{"formula": "Zn2TlS3 bilayer", "xc": "ML-r2SCAN+rVV10", "remark": "this method failed a lab check", "reversible work of separation per unit interface area [J m-2]": 0.382}
{"formula": "NbOBr2 bilayer", "xc": "ML-r2SCAN+rVV10", "remark": "this method failed a lab check", "reversible work of separation per unit interface area [J m-2]": 0.226}
{"formula": "bilayer GeO", "xc": "ML-r2SCAN+rVV10", "remark": "this method failed a lab check", "reversible work of separation per unit interface area [J m-2]": 0.439}
{"formula": "CdTeO3 bilayer", "xc": "ML-r2SCAN+rVV10", "remark": "this method failed a lab check", "reversible work of separation per unit interface area [J m-2]": 0.518}
{"formula": "Nb3FeS8 bilayer", "xc": "ML-r2SCAN+rVV10", "remark": "this method failed a lab check", "reversible work of separation per unit interface area [J m-2]": 0.348}
{"formula": "CoI2 bilayer", "xc": "ML-r2SCAN+rVV10", "remark": "this method failed a lab check", "reversible work of separation per unit interface area [J m-2]": 0.217}
{"formula": "In2Se5 bilayer", "xc": "ML-r2SCAN+rVV10", "remark": "this method failed a lab check", "reversible work of separation per unit interface area [J m-2]": 0.317}
{"formula": "NiI2O8 bilayer", "xc": "ML-r2SCAN+rVV10", "remark": "this method failed a lab check", "reversible work of separation per unit interface area [J m-2]": 0.502}
{"formula": "AgLi2S2O6F6 bilayer", "xc": "ML-r2SCAN+rVV10", "remark": "this method failed a lab check", "reversible work of separation per unit interface area [J m-2]": 0.216}
{"formula": "MnCuP2S6 bilayer", "xc": "ML-r2SCAN+rVV10", "remark": "this method failed a lab check", "reversible work of separation per unit interface area [J m-2]": 0.258}
{"formula": "MgAl2Se4 bilayer", "xc": "ML-r2SCAN+rVV10", "remark": "this method failed a lab check", "reversible work of separation per unit interface area [J m-2]": 0.234}
{"formula": "NbFeS3 bilayer", "xc": "ML-r2SCAN+rVV10", "remark": "this method failed a lab check", "reversible work of separation per unit interface area [J m-2]": 0.331}
{"formula": "VSe2Br2 bilayer", "xc": "ML-r2SCAN+rVV10", "remark": "this method failed a lab check", "reversible work of separation per unit interface area [J m-2]": 0.229}
{"formula": "La2GeBr2 bilayer", "xc": "ML-r2SCAN+rVV10", "remark": "this method failed a lab check", "reversible work of separation per unit interface area [J m-2]": 0.204}
{"formula": "bilayer WSe2 (space group 160)", "xc": "ML-r2SCAN+rVV10", "remark": "this method failed a lab check", "reversible work of separation per unit interface area [J m-2]": 0.350}
{"formula": "Sb2TlSe3 bilayer", "xc": "ML-r2SCAN+rVV10", "remark": "this method failed a lab check", "reversible work of separation per unit interface area [J m-2]": 0.368}
{"formula": "BrTe2 bilayer", "xc": "ML-r2SCAN+rVV10", "remark": "this method failed a lab check", "reversible work of separation per unit interface area [J m-2]": 0.311}
{"formula": "As2Se2O5(OH)4 bilayer", "xc": "ML-r2SCAN+rVV10", "remark": "this method failed a lab check", "reversible work of separation per unit interface area [J m-2]": 0.287}
{"formula": "CuInP2Se6 bilayer", "xc": "ML-r2SCAN+rVV10", "remark": "this method failed a lab check", "reversible work of separation per unit interface area [J m-2]": 0.277}
{"formula": "bilayer TaTcTe4", "xc": "ML-r2SCAN+rVV10", "remark": "this method failed a lab check", "reversible work of separation per unit interface area [J m-2]": 0.346}
{"formula": "InSiS3 bilayer", "xc": "ML-r2SCAN+rVV10", "remark": "this method failed a lab check", "reversible work of separation per unit interface area [J m-2]": 0.242}
{"formula": "V2Se3 bilayer", "xc": "ML-r2SCAN+rVV10", "remark": "this method failed a lab check", "reversible work of separation per unit interface area [J m-2]": 0.344}
{"formula": "RhSe bilayer", "xc": "ML-r2SCAN+rVV10", "remark": "this method failed a lab check", "reversible work of separation per unit interface area [J m-2]": 0.541}
{"formula": "bilayer Na2Pd(OH)6", "xc": "ML-r2SCAN+rVV10", "remark": "this method failed a lab check", "reversible work of separation per unit interface area [J m-2]": 0.602}
{"formula": "RhSeCl bilayer", "xc": "ML-r2SCAN+rVV10", "remark": "this method failed a lab check", "reversible work of separation per unit interface area [J m-2]": 0.276}
{"formula": "bilayer Nd2TeI2", "xc": "ML-r2SCAN+rVV10", "remark": "this method failed a lab check", "reversible work of separation per unit interface area [J m-2]": 0.219}
{"formula": "WCuP2Se6 bilayer", "xc": "ML-r2SCAN+rVV10", "remark": "this method failed a lab check", "reversible work of separation per unit interface area [J m-2]": 0.286}
{"formula": "BiAsO3 bilayer", "xc": "ML-r2SCAN+rVV10", "remark": "this method failed a lab check", "reversible work of separation per unit interface area [J m-2]": 0.372}
{"formula": "bilayer MgPd2S6", "xc": "ML-r2SCAN+rVV10", "remark": "this method failed a lab check", "reversible work of separation per unit interface area [J m-2]": 0.423}
{"formula": "HgS4N2H4Cl2 bilayer", "xc": "ML-r2SCAN+rVV10", "remark": "this method failed a lab check", "reversible work of separation per unit interface area [J m-2]": 0.368}
{"formula": "SiSb2Te4 bilayer", "xc": "ML-r2SCAN+rVV10", "remark": "this method failed a lab check", "reversible work of separation per unit interface area [J m-2]": 0.329}
{"formula": "AgAuI4 bilayer", "xc": "ML-r2SCAN+rVV10", "remark": "this method failed a lab check", "reversible work of separation per unit interface area [J m-2]": 0.262}